Rough figures, taken from calculations and perturbed at random

compound	space group	case	theory	remark	result
zinc-blende BAs	-	Pt_int(0)	approximate r2SCAN	-	diffusion barrier (in all three dimensions) 0.81 eV
hexagonal La2O3	P-3m1	N on O's site next to Zr on La's site	approximate HSE06	-	transition level above valence band (0/-2) 4.86 eV
4H-SiC	P63mc	Ge on Si's site next to a vacancy of C	approximate HSE06	-	binding energy for Ge_Si(0) + v_C(+2) → Ge_Si–v_C(+2) 0.67 eV
monoclinic HfO2	-	F_O-N_O pair	approximate HSE06	F_O–N_O(+6) may not be converged	transition level above valence band (+6/+5) 0.04 eV
α-Al2O3	-	complex of substitutional C on the O sublattice and Y at an Al site	approximate HSE06	the host may rearrange around C_O–Y_Al(+2)	charge transition level (+2/+1) below the conduction band minimum 5.02 eV
HfZrO4	Pc	complex of a C_O substitution and a vacant O site, an ordered alloy	approximate HSE06	the host may rearrange around C_O–v_O(+6); C_O–v_O(+6) may not be converged	(+6/+3) level measured from the valence band maximum 2.73 eV
anatase TiO2	-	Al_Ti-H_i complex	approximate HSE06	-	+1/0 level relative to the VBM 0.36 eV
CaF2	Fm-3m	Na_Ca-Y_Ca pair	approximate HSE06	-	binding energy with pair and constituents neutral 7.69 eV
diamond cubic Si	Fd-3m	nearest-neighbor pair of a Se_Si substitution and Ge in place of one Si atom	approximate HSE06	-	transition level above valence band (+1/0) 1.28 eV
monoclinic ZrO2	P21/c	Ga_Zr-Si_Zr complex	approximate HSE06	some electrons of Ga_Zr–Si_Zr(-3) may be the host's own; the host may rearrange around Ga_Zr–Si_Zr(-3)	ε(-1/-3) above the valence band maximum 4.95 eV
β-Ga2O3	-	nearest-neighbor pair of In in place of one Ga atom and C substituting for O	approximate HSE06	-	energy lowering upon pairing, C_O(0) + In_Ga(0) → C_O–In_Ga(0) -0.16 eV
zircon (ZrSiO4)	-	Y on the Zr site beside F in place of one O atom	approximate HSE06	-	transition level above valence band (+1/0) 0.53 eV
bixbyite Y2O3	-	interstitial Hf atoms, q = +4	approximate HSE06	r2SCAN's barrier changed by -0.49 eV from the smaller supercell to the larger, so it may not be converged in the cell's size; In r2SCAN a form with the displaced host atom further from the guest, or the host further rearranged, lies up to 0.4 eV below the lowest compact form	diffusion barrier (in all three dimensions) 1.96 eV
wurtzite GaN	P63mc	V_Ga-F_i complex	approximate HSE06	v_Ga–F_i can rearrange into a lower defect; F_i can rearrange into a lower defect	complex binding energy for total charge -1 1.65 eV
beta-Si3N4	-	Hf substituting for Si paired with substitutional O on the N site at nearest-neighbour distance	approximate HSE06	the host may rearrange around Hf_Si–O_N(-1); the host may rearrange around O_N(-1)	complex binding energy, Hf_Si(0) + O_N(-1) → Hf_Si–O_N(-1) 1.17 eV
AlN	P63mc	Ge_Al bound to a nearest-neighbour Al vacancy [-2], wurtzite	approximate HSE06	-	rate-limiting migration barrier (within the (0 0 1) plane) 2.55 eV